Estimates for ideal, clean interfaces

Q: What does estimated r2SCAN+rVV10 give for α-V₃S(101) on top of orthorhombic Pd₂B(010)?
A: The work of separation is 3.13 J/m².

Q: What does estimated r2SCAN+rVV10 give for cubic TmMg(100) on top of rhombohedral SrCN₂(112̄0) (remark: this method failed a lab check: work of separation)?
A: The work of separation is 1.18 J/m².

Q: What does estimated r2SCAN+rVV10 give for hexagonal Ru(101̄1) on top of cubic ZrIr₃(111)?
A: The work of separation is 5.7 J/m².

Q: What does estimated r2SCAN+rVV10 give for tetragonal MnIr(110) on top of cubic CaO(100) (remark: this method failed a lab check: work of separation)?
A: The work of separation is 1.32 J/m².

Q: What does estimated r2SCAN+rVV10 give for Y(0001) on TiSi₂(111) (C54 structure) (remark: this method has passed no lab check, and failed one on pairs that react)?
A: The work of separation is 2.94 J/m².

Task: estimate the estimated r2SCAN+rVV10 result for P-4m2 AlGaAs2(100) [zincblende (110)] on Pnma SrTa2O6(100).
Answer: work of separation 1.52 J/m²

Task: estimate the estimated r2SCAN+rVV10 result for I4/mcm Cr5B3(001) on Cmce Bi2TeO6(010) (remark: this method failed a lab check: work of separation).
Answer: work of separation 4.15 J/m²

Task: estimate the estimated r2SCAN+rVV10 result for F-43m ZnS(100) on R-3c InF3(10-14).
Answer: work of separation 1.69 J/m²